# ML estimates for real and hypothetical materials

| compound | symmetry | theory | Re(ε) at 633 nm |
|---|---|---|---|
| La3Co2Mo2Ga4 | Cmcm | ML-r2SCAN | 2.6 |
| Mg6ScZn10Pt8 | #2 | ML-r2SCAN | -10.3 |
| Be16Zn8B3C9 | #44 | ML-r2SCAN | 5.8 |
| CuSe2 | P-3m1 | ML-r2SCAN+rVV10 | -13.3 |
| Mg28Zn8In5Ga35Bi4 | I4mm | ML-r2SCAN | -26.2 |
| TiPd6Rh2 | #12 | ML-r2SCAN | -16.0 |
| Y6Ga24Cu3Au7 | Pm | ML-r2SCAN | -4.4 |
| Sr2RhAu3Te4 | #46 | ML-r2SCAN | 5.4 |
| ZnFe2Si6Ir3 | R-3m | ML-r2SCAN | 4.3 |
| ZrTi2Nb | P21/m | ML-r2SCAN | -3.0 |
| Nb3Pd7Te2 | #115 | ML-r2SCAN | 3.5 |
| ScRuAlSb | Aem2 | ML-r2SCAN | 7.8 |
| Y3Ni2Pd2Si4 | #71 | ML-r2SCAN | -2.4 |
| GeZr2O2 | I4/mmm | ML-r2SCAN | 7.7 |
| Ir3NiGaGe3 | #146 | ML-r2SCAN | 10.6 |
| Ir5Pt10S2O3 | P422 | ML-r2SCAN | -4.7 |